Provenance: each value below was estimated by a machine-learned model emulating the named method, and none was calculated or measured. Some random noise has been added.

For the binding energy (separated minus paired, all defects neutral) of the Fe-on-Si substitution and the Sc interstitial on neighbouring sites in 4H-SiC, ML-predicted HSE06 yields 4.7 eV.
The ML-predicted HSE06 value of the binding energy (neutral pair relative to its separate neutral parts, positive if bound) for the 1NN complex of Sb on the N sublattice with Bi occupying one N site in cubic BN is 1.25 eV.
What does ML-predicted r2SCAN give for the segregation energy of the Mn_i defect at the interface of Si(111) with an overlayer of VGe2 (remark: an idealized interface)? -2.5 eV.
Note on a complex of one Ge atom in place of a host Ga atom and one F atom in an interstitial position at nearest-neighbour separation in zinc-blende GaSb: neutral-pair binding energy with ML-predicted HSE06 is 1.52 eV.
ML-predicted r2SCAN predicts the bulk-to-interface segregation energy for Be substituting for Si at the interface between Zr5Ge3 (Mn5Si3 type) and Si(111) (remark: an idealized interface) to be -1.8 eV.
In this work, the binding energy (neutral pair relative to its separate neutral parts, positive if bound) for the nearest-neighbour pair of an adsorbed W atom and one Mo atom adsorbed on the sheet in monolayer MoSe2 at the ML-predicted HSE06 level is 2.1 eV.
We report the ML-predicted HSE06 pair binding energy (neutral charge states, negative if unbound) for the S adatom directly beside a single Pt adatom in monolayer MoTe2 as 2.0 eV.
The ML-predicted HSE06 data give the neutral-pair binding energy (positive when the pair is more stable than its separate neutral parts) for a defect pair in SiGe, ordered as zinc blende (the real alloy is random) with one F atom in place of a host Si atom next to Ba substituting for Si as about 2.87 eV.
Density functional theory with ML-predicted HSE06 puts the pair binding energy (energy of the isolated neutral defects minus that of the neutral pair) for H at an interstitial site directly beside substitutional Zr on the Zn site in zinc-blende ZnTe at about 1.87 eV.
The ML-predicted r2SCAN+rVV10 relaxed work of separation (impurity left on the energetically preferred surface) for the Os(0001)/tetragonal zirconia-type ZrO2(101) boundary decorated with a sheet density of 1.1e15 Si atoms per cm² (remark: this method failed a lab check: a work of adhesion's change between two substrates) is about 1.9 J/m².
If you need the defect-pair binding energy for Cl occupying one Si site in the first coordination shell of Al on the Si sublattice in Si (Fd-3m) (remark: all defects neutral), ML-predicted HSE06 gives 1.9 eV.
